A machine-learned model estimated all of the following values to approximate the stated functional; they are not calculations or measurements. Some random noise has been added.

Density functional theory with ML-r2SCAN puts the segregation energy (negative when the best interface site is more stable than a site inside the semiconductor) for one Li atom in an interstitial position at the buried interface of Mo-covered Si(001) (remark: an idealized interface) at -0.6 eV.
Evaluating the minimum segregation energy (interface minus semiconductor interior, at the most favourable site) for substitutional Zn at the interface between AuCu and Ge(110) (remark: an idealized interface) with ML-r2SCAN gives -1.0 eV.
When Sb on a host lattice site and an extra N atom between lattice sites on neighbouring sites in germanium is treated with ML-HSE06, the neutral-state binding energy is about 0.9 eV.
For an extra Fe atom between lattice sites at an interface site in the YPt2/Si(110) stack (remark: an idealized interface), we find the ML-r2SCAN segregation energy (energy change on moving the dopant from inside the semiconductor to its most stable interface site) to be -1.9 eV.
Here the trap binding energy (last interstitial only, all species neutral, positive if trapped) for Ge containing the vanadium interstitial attached to a cluster of one Mg substituted next to a vacancy is given by ML-HSE06 as 2.2 eV.
The ML-r2SCAN+rVV10 prediction for the relaxed work of separation (impurity left on the energetically preferred surface) of the NiAl(110)/CrB-type TaB(111) interface after the addition of O at an areal density of 9.0 nm^-2 (remark: this method has passed no lab check, and failed one on pairs that react) is 1.62 J/m2.
ML-HSE06 predicts the interstitial-to-cluster binding energy for an extra Hf atom between lattice sites attached to the BiV complex in Ge (remark: all defects neutral) to be about 2.73 eV.
Property: impurity-modified work of separation; system: an overlayer of Al3Sc(111) on FeB-type HfSi(210) with 1.3e15 Zr atoms per square centimetre at the buried interface (remark: this method has passed no lab check, and failed one on pairs that react); ML-r2SCAN+rVV10 value: about 3.15 J/m².
The ML-HSE06 prediction for the defect-pair binding energy (all species neutral, positive for attraction) of the nearest-neighbour pair of one Nb atom in place of a host Hf atom and interstitial F in hafnon, HfSiO4 is 5.7 eV.
System: Pd(111) on HfO2(101) (tetragonal zirconia structure) with 13.4 atoms/nm² of O where the two meet (remark: this method failed a lab check: a work of adhesion's change between two substrates); functional: ML-r2SCAN+rVV10; interfacial work of separation (both surfaces relaxed, impurity retained by the one that binds it more strongly): 0.3 J/m².
ML-HSE06 predicts the pair binding strength (energy by which the neutral pair lies below its separate neutral constituents) for a defect pair in Y2O3 (Ia-3) with As substituting for Y next to a single Sb atom replacing O to be 4.98 eV.
Entry for β-gallia-type Al2O3(100) coated with Ni(111), with 6.1 F atoms per square nanometre at the boundary (remark: not checked against measurements): ML-r2SCAN interfacial work of separation (both surfaces relaxed, impurity retained by the one that binds it more strongly) = 0.4 J/m².
This section concerns one Ag atom in an interstitial position paired with Cr at a site normally held by Ge at nearest-neighbour distance in germanium, whose binding energy (energy released when two neutral defects form a neutral pair) in ML-HSE06 is 1.8 eV.
In this work, the dopant segregation energy (positive if the dopant prefers the semiconductor interior to every interface site) for B occupying one Ge site at the plane of contact between NiSi2 and Ge(001) (remark: an idealized interface) at the ML-r2SCAN level is -0.66 eV.
Here the impurity-modified work of separation for Hf-ended HfB2(0001) (aluminium diboride structure) covered first with 5.2 atoms of Al per square nanometre and then with CuAu(101) (remark: not checked against measurements) is given by ML-r2SCAN as about 3.49 J/m².
Property: pair stabilization energy (energy saved by combining two neutral defects into a neutral complex); system: an added S atom on top of the layer in the first coordination shell of As occupying one S site in monolayer MoS2; ML-HSE06 value: 1.16 eV.
